Surrogate-model predictions

Q: What does ML-predicted r2SCAN+rVV10 give for cubic KZnF₃(100) on top of cubic MgAl₂O₄(100)?
A: The work of separation is 2.05 J/m².

Q: What does ML-predicted r2SCAN+rVV10 give for Ag(001) in contact with TiSi(110) (remark: this method has passed no lab check, and failed one on pairs that react)?
A: The work of separation is 2 J/m².